Neural-network predictions for possibly hypothetical materials (not calculations):

compound  symmetry  functional  remark  estimated logarithmic volume derivative of the minimum direct bandgap [eV]
Ca3Mn2Si3O12  I41/a, #88  ML-r2SCAN+U  -  -1.1
Cs2ZrGe2O7  P-1  ML-DFT (r2SCAN)  -  -4.1
MnPt3S8  R-3m  ML-r2SCAN+rVV10  -  2.8
SrTiGeO5  C2/c, #15  ML-DFT (r2SCAN)  -  -2.3
MnInGaO4  Imma, #74  ML-r2SCAN+U  -  -1.5
Pb2SeS  P63/mmc  ML-r2SCAN+rVV10  -  3.4
Rb2Cu2GeO4  P21/c, #14  ML-DFT (r2SCAN)  -  -2.0
CaN3  C2/m, #12  ML-DFT (r2SCAN)  -  1.2
ordered Sr0.75Ca0.25Se  P4/mmm, #123  ML-r2SCAN+rVV10  -  2.2
CsPrZnSe3  P-1, #2  ML-r2SCAN+rVV10  4f levels left out  1.4
pyrochlore Dy2Hf2O7  -  ML-DFT (r2SCAN)  4f levels left out  2.5
V5P6TeO24  R3m  ML-r2SCAN+U  -  0.0
LiLaTiO4  P4/nmm  ML-DFT (r2SCAN)  -  -2.6
Na3Ca2TaO6  Fddd, #70  ML-DFT (r2SCAN)  -  -1.3
K4ZnP2  R-3m, #166  ML-r2SCAN+rVV10  -  -2.5
Mn2IrS6  P-1  ML-r2SCAN+rVV10  -  0.8
K7MgSi8  Pa-3, #205  ML-DFT (r2SCAN)  -  -1.7
ordered Cd0.5Mg0.5O  P3m1, #156  ML-DFT (r2SCAN)  -  -1.4
Ca26MnF54  Fm-3m, #225  ML-DFT (r2SCAN)  -  0.0
O4PNSe  Cmcm  ML-DFT (r2SCAN)  -  -0.8
LaHfNbS6  P-31c, #163  ML-DFT (r2SCAN)  -  1.3
Sr3MgTiWO9  P63mc, #186  ML-DFT (r2SCAN)  -  -0.1
Ba3Ca2MgGe3O12  P21/c, #14  ML-DFT (r2SCAN)  -  -4.4
KBrS4  I41/amd, #141  ML-DFT (r2SCAN)  -  0.8
NaGa7AgSn7F34  Imm2  ML-DFT (r2SCAN)  -  0.9
C14F8Se2  P21/c, #14  ML-r2SCAN+rVV10  -  0.7
AuSr3SbO6  R-3c, #167  ML-DFT (r2SCAN)  -  -3.5
BaSr2SnS4  P-1, #2  ML-r2SCAN+rVV10  -  3.7
SbAs3Se6  P21/m, #11  ML-r2SCAN+rVV10  -  -0.6
Sr5As2O2  Fmmm, #69  ML-r2SCAN+rVV10  -  -2.3
Cs2Se  Fm-3m, #225  ML-r2SCAN+rVV10  -  -2.9
Rb2TiSi3O9  Pmm2, #25  ML-DFT (r2SCAN)  -  -3.0